Neither calculated nor measured, every value below is a machine-learned model's estimate of what the named method would find. Some random noise has been added.

Result for the vacancy-dopant cluster GaSb2V in Si (Fd-3m) (remark: all defects neutral), ML-HSE06 level, total binding energy: about 4.88 eV.
For the Pd interstitial in the first coordination shell of La at a site normally held by Ge in SiGe (F-43m), the ML-HSE06 neutral-pair binding energy (positive when the pair is more stable than its separate neutral parts) is about 2.1 eV.
The predicted pair binding energy (energy of the isolated neutral defects minus that of the neutral pair) for SiGe, ordered as zinc blende (the real alloy is random) containing Mn at an interstitial site and a vacancy on the Ge sublattice as nearest neighbours, using ML-HSE06, is 2.7 eV.
Going by ML-HSE06, the pairing energy (isolated neutral defects minus neutral pair, positive if bound) for the nearest-neighbour configuration of the S_i defect and a single Pd atom replacing Ge in SiGe (F-43m) should be 1.3 eV.
[ML-HSE06] The total binding energy for a vacancy whose nearest neighbours include one Al and two B in Ge (remark: all defects neutral) is 0.73 eV.
Here the neutral binding energy (referenced to the two isolated neutral defects, positive if pairing is favoured) for a pair of adjacent defects in SiGe, ordered as zinc blende (the real alloy is random) comprising substitutional Fe on the Ge site and an extra Au atom between lattice sites is given by ML-HSE06 as 1.8 eV.
The short answer is that the ML-HSE06 interstitial detachment energy (cost of moving the added interstitial far from the cluster, all species neutral) for a complex of one vacancy and four C on adjoining lattice sites in germanium with an interstitial Cr atom attached is 3.3 eV.
The ML-HSE06 functional places the pairwise binding energy for SiGe, ordered as zinc blende (the real alloy is random) with an interstitial N atom sitting right next to vanadium substituting for Ge (remark: all defects neutral) at 2.6 eV.
Note on the first-neighbour pair formed by Ga substituting for Ge and Pt at an interstitial site in SiGe, ordered as zinc blende (the real alloy is random): binding energy (cost of moving the two defects far apart, all species neutral) with ML-HSE06 is about 1.85 eV.
Density functional theory with ML-HSE06 puts the pair binding strength (energy by which the neutral pair lies below its separate neutral constituents) for a single P atom replacing Ge paired with one vanadium atom in place of a host Ge atom at nearest-neighbour distance in SiGe, ordered as zinc blende (the real alloy is random) at 1.16 eV.
Density functional theory with ML-HSE06 puts the binding energy (energy released when two neutral defects form a neutral pair) for the Ru interstitial immediately neighbouring an interstitial Pt atom in germanium at 0.8 eV.
The defect binding energy (pair and separate parts all uncharged, positive means bound) that ML-HSE06 assigns to the nearest-neighbour pair of Li on a host lattice site and substitutional Au in Si (Fd-3m) is about 1.6 eV.
With exchange and correlation described by ML-HSE06, the stepwise interstitial binding energy for the N4V cluster in germanium with an extra Cu atom between lattice sites attached (remark: all defects neutral) is 1.7 eV.
In ML-HSE06, the pair binding energy associated with a pair of adjacent defects in silicon comprising Ti occupying one Si site and a vacancy (remark: all defects neutral) is 2.9 eV.
Question: For the dopant-decorated vacancy Al2V in germanium with a single S interstitial attached (remark: all defects neutral), what is the interstitial trapping energy in ML-HSE06? Answer: 4.6 eV.
For reference, the ML-HSE06 total cluster binding energy for the dopant-decorated vacancy B3NV in germanium (remark: all defects neutral) is 2.08 eV.
At the ML-HSE06 level, the pair stabilization energy (energy saved by combining two neutral defects into a neutral complex) for As on the Si sublattice adjacent to Zn occupying one Si site in silicon is 1.87 eV.
In ML-HSE06, the interstitial trapping energy (energy before capture minus energy after, neutral charge states throughout) associated with the defect in germanium made by adding B at an interstitial site to a dopant-vacancy complex of composition Si3V is 6.08 eV.
